compound & space group & system & theory & remark & (+/0) donor level above the valence band [eV] \\
\hline
Gd3FeGaS7 & P63 & Ga on Gd's site & ML-HSE06 hybrid DFT & further charges may be stable & 0.24 \\
YSc3O6 & P21/m & Zr on Y's site & ML-r2SCAN with HSE06 band edges & further charges may be stable & 3.95 \\
LiGaW3O8 & P3m1 & W vacancy & ML-r2SCAN with HSE06 band edges & further charges may be stable & 0.90 \\
PbCu$_8$Si$_3$Se$_{12}$ & P1, No. 1 & point defect Se$_{\mathrm{Pb}}$ & ML-HSE06 hybrid DFT & further charges may be stable & 0.16 \\
LiCu2TaS4 & P-42m & Cu on Li's site & ML-HSE06 hybrid DFT & further charges may be stable & 0.02 \\
Ag$_2$Zr(SeO$_3$)$_2$F$_2$ & Cmce, No. 64 & point defect Nb$_{\mathrm{Zr}}$ & ML-HSE06 hybrid DFT & further charges may be stable & 1.94 \\
rubidium platinum sulfide RbPt$_2$S$_3$ & R$\bar{3}$m, No. 166 & point defect H$_{\mathrm{i}}$ & ML-r2SCAN with HSE06 band edges & further charges may be stable & 1.11 \\
Ba2GaNbO6 & Fm-3m & Br on O's site & ML-r2SCAN with HSE06 band edges & further charges may be stable & 3.97 \\